Estimated by a model fitted to DFT

Formula; Functional; Remark; Work of separation [J/m²]
Ti(0001) in contact with Si-terminated W5Si3(110) (W5Si3 type); ML-predicted r²SCAN+rVV10; this method has passed no lab check, and failed one on pairs that react; 4.67